Machine-learning estimates, not calculations

LaOBr (001) (P4/nmm) deposited on CsPbBr3 (100) (Pm-3m); ML-estimated r²SCAN+rVV10; separation work: 0.31 J/m²
R-3m Y2C(10-14) on C2221 BaNb2O6(010); ML-estimated r²SCAN+rVV10 (remark: this method failed a lab check: work of separation); separation work: 1.64 J/m²
Pm-3m ScAl3(110) on I4/mmm La2O2Te(103); ML-estimated r²SCAN+rVV10 (remark: this method failed a lab check: work of separation); separation work: 1.12 J/m²
LaCu2 (0001) (P6/mmm) deposited on Cu3PSe4 (010) (Pmn21); ML-estimated r²SCAN+rVV10 (remark: this method failed a lab check: work of separation); separation work: 2.47 J/m²
YNi2 (110) (Fd-3m) deposited on Sr2SnS4 (100) (Ama2); ML-estimated r²SCAN+rVV10 (remark: this method failed a lab check: work of separation); separation work: 2.24 J/m²
I-42d CuAlTe2(110) on Pbcn Rh2S3(001); ML-estimated r²SCAN+rVV10; separation work: 1.2 J/m²
SrSn (010) (Cmcm) deposited on La3TaO7 (110) (Cmcm); ML-estimated r²SCAN+rVV10 (remark: this method failed a lab check: work of separation); separation work: 0.97 J/m²
P-31m Ta2N(10-10) on P63/mmc NiAs(10-10); ML-estimated r²SCAN+rVV10; separation work: 2.92 J/m²
BiTi8O7 (010) (Cmmm) deposited on TiB (101) (Pnma); ML-estimated r²SCAN+rVV10; separation work: 3.33 J/m²
BAs (110) (F-43m) deposited on MgSb2O6 (001) (P42/mnm); ML-estimated r²SCAN+rVV10; separation work: 2.71 J/m²
In (101) deposited on Pb-terminated PbTiO3 (100); ML-estimated r²SCAN+rVV10 (remark: this method failed a lab check: a work of adhesion's change between two substrates); ideal work of separation (W_sep): 0.49 J/m²
NbP (001) (I41md) deposited on TaRu (110) (P4/mmm); ML-estimated r²SCAN+rVV10; separation work: 5.03 J/m²